formula  space group  theory  vibrational free energy (600 K) [meV/atom]
Au10Pd2Zn7  Pmmn, no. 59  ML-DFT-r2SCAN  -233
ZnFe2O4 (zinc ferrite)  C222, no. 21  ML-r²SCAN+U  -44
Sn8Co8MgHf7  P-62m, no. 189  ML-DFT-r2SCAN  -164
CuSrF4  I4_1/a, no. 88  ML-r²SCAN+rVV10  -110